Cu1 Ga1 S1 Te1 [P21] | ML-r²SCAN+rVV10 (remark: without LO-TO splitting) | highest optical phonon frequency at Γ: 321 1/cm
Cd1 Cu2 S2 Se2 Si1 [C2], F_S | ML-HSE06 (remark: further charges may be stable) | (-1/0) level relative to the valence band maximum: 1.76 eV
amorphous silicon scandium oxynitride (Si0.95Sc0.05O1.666N0.206) | ML-HSE06 (remark: a learned potential made the glass) | predicted band gap including tail states: 4.98 eV
F1 H15 N16 Te4 [P-1] | ML-r²SCAN+rVV10 | predicted band gap: 2.53 eV